Estimates for ideal, clean interfaces

{"formula": "WS2(0001) deposited on ZnSe(110)", "xc": "ML-r2SCAN+rVV10", "separation work [J m⁻²]": 0.25}